Values estimated by a neural network for possibly hypothetical materials (not first-principles results).

Calculations on MgRhRuO₆ in Cm, monoclinic with ML-r2SCAN+U yield a ΔH_f of -1.3 eV per atom.
Calculations on the crystalline Ti₃W–a-Al₂O₃ interface with ML-DFT (r2SCAN) (remark: a learned potential made the glass; this method failed a lab check) yield an effective gate work function φ_m,eff of 3.8 eV.
With ML-DFT (r2SCAN), we obtain for a Na₂Ir₃B(110) slab in P4₃32, cubic a work function φ of 3.1 eV.
Calculations on amorphous Zr55Si29Al16 oxide with ML-r2SCAN+rVV10 (remark: a learned potential made the glass) yield a formation energy per atom of -3.4 eV per atom.
Calculations on amorphous C69Si31 oxide with ML-DFT (r2SCAN) (remark: a learned potential made the glass) yield a zero-frequency dielectric constant of 4.1.
Calculations on IrNi₃ in Pm3̄m, cubic with ML-DFT (r2SCAN) (remark: without LO-TO splitting) yield a highest optical phonon frequency at Γ of 253 cm^-1.
Calculations on AgZn₂MnS₄ in I4̄2m, tetragonal with ML-DFT (r2SCAN) (remark: without LO-TO splitting) yield a highest optical phonon frequency at Γ of 331 cm^-1.
With ML-r2SCAN+rVV10 with HSE06 band edges, we obtain for Ta₂AlC (0001)/Bi₂O₂Se (101), coincidence cell 4 (remark: this method failed a lab check) a Φ_Bn of -0.6 eV.
Calculations on GdYH₂O₂ in P4/nmm, tetragonal with ML-DFT (r2SCAN) yield a clamped-ion permittivity ε_∞ computed with the r2SCAN functional of 4.7.
Calculations on the point defect As_Se in ordered AgGaSe₀.₅S₁.₅ in C2, monoclinic with an ML model of the study of a defect (r2SCAN, against HSE06's band edges) (remark: further charges may be stable) yield an energy of formation of the defect with the Fermi energy at the gap centre, in the growth limit that favours it of 0.9 eV.
With ML-DFT (r2SCAN), we obtain for amorphous Si46P25Se29 (remark: a learned potential made the glass) a zero-frequency dielectric constant of 10.
Calculations on SrZrO₃/KTaO₃, (001) orientation, at the in-plane lattice constant of BaTiO₃ with an ML model of a dielectric-dependent hybrid + SOC (remark: this method failed a lab check) yield a conduction band offset ΔE_c (positive if lower in SrZrO₃) of -1.9 eV.
With ML-r2SCAN+U and HSE06, we obtain for ScMnInSeO₈ in P2₁, monoclinic an ε_s of 17.
Calculations on La migration by the vacancy mechanism in HgLa3Te4 in Pm-3m (charge: 2, path: the easiest) with ML-r2SCAN+rVV10 on a learned potential's paths yield a migration barrier of 2.0 eV.
With ML-DFT (r2SCAN), we obtain for a Sc₂HfO₅(100) slab in I4̄3m, cubic an ionization potential (IP) of 6.0 eV.
With ML-r2SCAN+rVV10, we obtain for ScInCl₆ in C2, monoclinic a ΔH_f of -2.0 eV per atom.